Estimated by a model fitted to DFT

Pd2Si (0001) covered by ZrTe (11-20) was studied in ML-estimated r2SCAN+rVV10, where its work of separation W_sep equals 2.3 J/m². Ge (100) covered by ThTe (110) was studied in ML-estimated r2SCAN+rVV10 (remark: this method failed a lab check: work of separation), where its work of separation W_sep equals 1.6 J/m². Within ML-estimated r2SCAN+rVV10, AlNbO4 (110) covered by Cu (100) (remark: this method failed a lab check: work of separation) is found to have a work of separation W_sep of 1.1 J/m². SiGe (110) covered by Ta2C (01-11) was studied in ML-estimated r2SCAN+rVV10 (remark: this method failed a lab check: work of separation), where its work of separation W_sep equals 2.8 J/m². LaRu2 (100) covered by CoSi2 (111) was studied in ML-estimated r2SCAN+rVV10, where its work of separation W_sep equals 3.8 J/m². Ca (001) in contact with Ta2Si (101) (CuAl2 structure) was studied in ML-estimated r2SCAN+rVV10 (remark: this method has passed no lab check, and failed one on pairs that react), where its work of separation W_sep equals 2 J/m². Within ML-estimated r2SCAN+rVV10, SrNb4O6 (001) covered by Al (100) is found to have a work of separation W_sep of 1 J/m². Within ML-estimated r2SCAN+rVV10, TaN (10-10) (P-6m2) covered by Cu (110) is found to have a work of separation W_sep of 2 J/m². Ta2Si (101) covered by RuAl (100) was studied in ML-estimated r2SCAN+rVV10, where its work of separation W_sep equals 6.2 J/m². Within ML-estimated r2SCAN+rVV10, Bi (01-12) covered by CrB (021) is found to have a work of separation W_sep of 3.1 J/m². Within ML-estimated r2SCAN+rVV10, P6/mmm LaCu2(0001) on P63/mmc Tm(10-11) is found to have a work of separation W_sep of 3 J/m². Yb (110) covered by TaC (100) was studied in ML-estimated r2SCAN+rVV10, where its work of separation W_sep equals 1.7 J/m². Within ML-estimated r2SCAN+rVV10, Ta2O5 (110) covered by YOF (0001) is found to have a work of separation W_sep of 0.8 J/m². Within ML-estimated r2SCAN+rVV10, Al (001) in contact with ZrC (001) (rock salt structure) (remark: this method has passed no lab check, and failed one on pairs that react) is found to have a work of separation W_sep of 2.2 J/m². PaAs (100) covered by AlTi4N3 (0001) was studied in ML-estimated r2SCAN+rVV10, where its work of separation W_sep equals 3.2 J/m². Pnma CoB(210) on Fm-3m LuS(100) was studied in ML-estimated r2SCAN+rVV10, where its work of separation W_sep equals 2.9 J/m².